compound & space group & method & direct absorption onset at α = 10 μm⁻¹ [eV] \\
\hline
Li₅ReN₄ & No. 59 & ML-r2SCAN shifted to the HSE06 gap & 4.41 \\
PaNpO₆ & No. 1 & ML-r2SCAN shifted to the HSE06 gap & 3.84 \\
Co3Nb(PO4)4 & Pm & ML-r2SCAN+U shifted to the HSE06 gap & 2.29 \\
La₄O₄Se₃ & No. 38 & ML-r2SCAN shifted to the HSE06 gap & 2.58 \\
Sr₄Li₃Sc₂H₂₁Os & No. 15 & ML-r2SCAN shifted to the HSE06 gap & 3.87 \\
Ca₂NiCoSi₄O₁₂ & No. 5 & ML-r2SCAN+U shifted to the HSE06 gap & 6.76 \\
Cs₂RbFe₆S₉ & No. 11 & ML-r2SCAN shifted to the HSE06 gap & 2.71 \\
CsNp₃S₉ & No. 191 & ML-r2SCAN shifted to the HSE06 gap & 1.66 \\
YCuPbTe₃ & No. 63 & ML-r2SCAN+rVV10 shifted to the HSE06 gap & 1.99 \\
MnGeOS & No. 11 & ML-r2SCAN shifted to the HSE06 gap & 2.73 \\
ZnNiMo3O8 & C2 & ML-r2SCAN+U shifted to the HSE06 gap & 2.36 \\
K₂SrNb₂O₇ & No. 12 & ML-r2SCAN shifted to the HSE06 gap & 4.76 \\
Ba₃TaPu₂O₉ & No. 12 & ML-r2SCAN shifted to the HSE06 gap & 1.62 \\
In₂₀H₃₉C₁₀S₃N₃O₃ & No. 2 & ML-r2SCAN shifted to the HSE06 gap & 2.73 \\
Tl₃YSb₂Te₆ & No. 12 & ML-r2SCAN+rVV10 shifted to the HSE06 gap & 1.59 \\
Ga₂MnF₈ & No. 12 & ML-r2SCAN+U shifted to the HSE06 gap & 7.74 \\
TaV3Sb2O15 & Pc & ML-r2SCAN shifted to the HSE06 gap & 4.38 \\
Ba3Al6In2Ge4O23 & C2/c & ML-r2SCAN shifted to the HSE06 gap & 6.35 \\
Ba2LaCu2NbO8 & Ima2 & ML-r2SCAN+U shifted to the HSE06 gap & 3.29 \\
K₂CePuSe₂S₂ & No. 160 & ML-r2SCAN+rVV10 shifted to the HSE06 gap & 3.29 \\
C₁₅H₁₃BrO₄ & No. 2 & ML-r2SCAN+rVV10 shifted to the HSE06 gap & 3.96 \\
ordered LiTe₀.₅S₁.₅ & No. 9 & ML-r2SCAN shifted to the HSE06 gap & 3.00 \\
AcV₂O₆(PO₃) & No. 57 & ML-r2SCAN shifted to the HSE06 gap & 4.26 \\
TlNa2ReBr8 & P-1 & ML-r2SCAN+rVV10 shifted to the HSE06 gap & 1.33 \\